Estimates, from a fitted model

For each compound: ML-estimated band gap [eV]; ML-estimated Debye temperature [kelvin]; ML-estimated Knoop hardness [GPa]; ML-estimated volume per atom [Å³ per atom]; ML-estimated enthalpy of formation from the elements [eV/at.]
MnTi4N6 is 0.87 683 13.8 10.26 -1.45
CuGaIn3Se7 is 1.32 209 2.42 26.0 -0.62
CeP2BiO8 is 3.32 396 6.0 13.18 -2.73
ordered In0.5Al0.5RbTe2 is 1.96 145 1.06 35.8 -0.89
Na3CdBiSe4 (P21/c) is 1.46 199 1.15 25.8 -0.86
Ba0.05Ca9.95Ge16B6O51 is 5.46 493 7.3 11.85 -2.53
Mo0.46PbW0.54O4 is 3.63 232 2.53 14.92 -1.87
KCuGeSe3 is 1.52 192 1.64 26.0 -0.66
Fe0.4Hg0.6V2O4 (Fd-3m) is 0.88 404 8.7 11.22 -2.16
BaZnTeH is 2.32 218 2.28 24.8 -0.97
CaHf4Ni3O12 is 3.54 505 11.7 11.10 -2.97
Al0.79In0.21As0.113Sb0.887 is 1.41 273 3.68 29.1 -0.27
AgHo0.02Y0.98SnSe4 is 1.16 190 2.11 26.3 -0.98
Sn2Li6O7 is 4.77 565 4.49 9.92 -2.15
Ca2MnGe2O7 is 3.70 369 4.93 13.75 -2.54
Ca0.55Ge0.45Se is 1.57 251 2.08 25.5 -1.29
AgGe0.85Sn0.15ClO is 2.68 193 1.89 19.95 -1.02
Mg0.62Mn0.38SiN2 is 4.07 763 14.8 10.98 -1.27
CuIn0.2Ga0.8Te2 is 1.23 219 2.33 27.5 -0.35
Ca3Tl2N4 is 1.21 322 4.28 16.58 -0.45
ZnO0.7S0.3 is 2.85 384 3.65 14.12 -1.55
CsLaGeO4 is 5.44 297 4.41 17.78 -2.75
CuO0.85S0.15 is 2.09 257 2.22 12.33 -0.76
EuHgSe4Si is 2.16 177 1.73 26.9 -1.04